According to ML-r²SCAN, Co1 Y3 Zn1 in P-1, No. 2 has a ΔHf of -0.12 eV atom⁻¹.
According to ML-r²SCAN, Au1 Ir3 Pt1 Ta1 in C2/m, No. 12 has a ΔHf of -0.33 eV atom⁻¹.